# Surrogate-model predictions for known or invented materials (not calculations)

ML-r²SCAN run on KGd8P8Au12Br8 (space group P-3m1, #164) finished: compression modulus = 36.2 GPa
ML-r²SCAN run on Be3Tl2Te4 (space group I-4m2, #119) finished: compression modulus = 37.1 GPa
ML-r²SCAN run on Sc3V8Ni12P6 (space group Fm-3m, #225) finished: compression modulus = 184 GPa
ML-r²SCAN run on Ba4CTe2S (space group P2/m, #10) finished: compression modulus = 33.0 GPa
ML-r²SCAN run on Y7Al21SnRh7 (space group P4/nmm, #129) finished: compression modulus = 111 GPa
ML-r2SCAN+rVV10 run on C18H22I4Hg2S2 (space group P-1, #2) finished: compression modulus = 10.7 GPa
ML-r2SCAN+rVV10 run on LiAlGeTe4 (space group I-4, #82) finished: compression modulus = 25.7 GPa
ML-r2SCAN+rVV10 run on Tl2BiAs (space group I-42d, #122) finished: compression modulus = 34.7 GPa
ML-r2SCAN+rVV10 run on Au4RhS3 (space group R-3m) finished: compression modulus = 88 GPa
ML-GGA-PBEsol run on ZrGe7Rh2 (space group Im-3m, #229) finished: compression modulus = 130 GPa
ML-r²SCAN run on MgPtAu4 (space group C2/m, #12) finished: compression modulus = 149 GPa
ML-r2SCAN+rVV10 run on ordered Mg2.5Zn0.5Sb2 (space group P3m1, #156) finished: compression modulus = 46.5 GPa